amorphous Si85Zr9Al4B2 oxide by ML-r2SCAN+rVV10 (remark: a learned potential made the glass) → average cation coordination 4.07
a-(TiO$_{2}$)$_{0.6}$(Na$_{2}$O)$_{0.25}$(WO$_{3}$)$_{0.15}$ by ML-r2SCAN+rVV10 (remark: a learned potential made the glass) → average cation coordination 5.55
a-(Ta$_{2}$O$_{5}$)$_{0.598}$(Bi$_{2}$O$_{3}$)$_{0.187}$(Al$_{2}$O$_{3}$)$_{0.084}$(ZnO)$_{0.131}$ by ML-r2SCAN+rVV10 (remark: a learned potential made the glass) → average cation coordination 5.51
a-(SiO$_{2}$)$_{0.649}$(TiO$_{2}$)$_{0.304}$(Nb$_{2}$O$_{5}$)$_{0.047}$ by ML-r2SCAN+rVV10 (remark: a learned potential made the glass) → average cation coordination 4.30